Within ML-r²SCAN+rVV10, GaBS3 (Cmc21) (at 300 K) is found to have a constant-volume volumetric heat capacity ρc_v of 1.88 MJ/(m³ K).